Estimated by a model fitted to DFT

| formula | symmetry | system | functional | result |
|---|---|---|---|---|
| 3C-silicon carbide | - | Zr hopping between interstitial positions, q=+1 | ML-hybrid DFT (HSE06) | migration barrier 2.04 eV |
| HfZrO4 | Pc | Li on Zr's site next to Sr on Zr's site, an ordered alloy | ML-predicted hybrid DFT (HSE06) | association energy for Li_Zr[-1] + Sr_Zr[0] -> (Li_Zr-Sr_Zr)[-1] (> 0 is attractive) 1.65 eV |
| monoclinic HfO2 | P21/c | N on O's site next to Se on O's site | estimated hybrid DFT (HSE06) | association energy for N_O[+3] + Se_O[+2] -> (N_O-Se_O)[+5] (> 0 is attractive) 1.35 eV |
| beta-silicon nitride | - | La_Si–Na_i complex | surrogate hybrid DFT (HSE06) | association energy for La_Si[-1] + Na_i[+1] -> (La_Si-Na_i)[0] (> 0 is attractive) 1 eV |